CaCuLaSTe2 [Cmcm, #63]
functional: ML-r2SCAN+rVV10
mean vibrational frequency: 128 cm⁻¹

Ba4Ca3Sr [Pmn21, #31]
functional: ML-r2SCAN meta-GGA
worst-axis ρ0λ: 101 ×10⁻¹⁶ Ω m²

Pt (001) in contact with Ta-terminated ε-Fe2N-type Ta2N (10−11)
functional: ML-r2SCAN+rVV10
remark: this method failed a lab check
θc: 2 degrees

CaMgRhSi2 [C2/m]
functional: ML-r2SCAN meta-GGA
worst-axis ρ0λ: 29 ×10⁻¹⁶ Ω m²

Bi3In21NTe2W2 [R-3m, #166]
functional: ML-r2SCAN+rVV10
predicted band gap including spin-orbit coupling: 0.0 eV

F5FeIn2 [P-1, #2]
functional: ML-r2SCAN+U
transverse speed of sound: 1.5 km s⁻¹

RbNaAc2S4 [Cmcm]
functional: ML-r2SCAN+rVV10
predicted direct band gap with SOC: 2.7 eV

As2In3NaSe2 [P-4m2, #115]
functional: ML-r2SCAN+rVV10 shifted to the HSE06 gap
refractive index n in the crystallographic c direction at λ = 589 nm: 3.1

K2S15Sn7 [I-42d, #122]
functional: ML-r2SCAN with spin–orbit coupling
spin-orbit-induced spin splitting in the valence band: 0.1 meV

NdLuGe3 [P63/mmc]
functional: ML-r2SCAN meta-GGA
T_lum (film thickness 10 nm): 22 %

CaCuMnSe4Zn [I-4, #82]
functional: ML-r2SCAN meta-GGA
volume-normalised absorption cross-section of a small spherical particle in water over 700–1350 nm: 8.4 μm²/μm³

Cs3K9S24Sc3Sn8U [Cm, #8]
functional: ML-r2SCAN+rVV10
VB1–VB2 splitting in the spin channel of the VBM: 0.06 eV

La2Ga [C2/m]
functional: ML-r2SCAN meta-GGA
largest intraband plasma frequency: 2.7 eV

Ga3Zn7 [C2/m, #12]
functional: ML-r2SCAN meta-GGA
Young's modulus: 61 GPa

Ga3Np2O20Rb2Sb4 [C2/c, #15]
functional: ML-r2SCAN shifted to the HSE06 gap
n at 589 nm: 1.9

H6PtRb2S6 [P-3, #147]
functional: ML-r2SCAN with spin–orbit coupling
linear spin-splitting coefficient of the conduction band: 0.000 eV Å